Machine-learning estimates, not calculations

WB(001) (I4₁/amd) on top of BAs(100) (F4̄3m); estimated r2SCAN+rVV10 (remark: this method failed a lab check: work of separation); separation work: 2.34 J/m^2
CsHgF₃(100) (Pm3̄m) on top of MgS(100) (Fm3̄m); estimated r2SCAN+rVV10; separation work: 1.48 J/m^2
Al(001)/N-terminated Ta₂N(1̄21̄1) (ε-Fe2N type) interface; estimated r2SCAN+rVV10 (remark: this method has passed no lab check, and failed one on pairs that react); ideal work of separation (W_sep): 2.75 J/m^2
Ba(110)/RuB₂(210) (ruthenium diboride type) interface; estimated r2SCAN+rVV10 (remark: this method has passed no lab check, and failed one on pairs that react); ideal work of separation (W_sep): 2.15 J/m^2